Properties predicted by machine learning for possibly hypothetical materials (not first-principles results):

Q: What does ML-r2SCAN give for AlAuCa6 in I4/mmm?
A: The density is 2.8 g/cm³.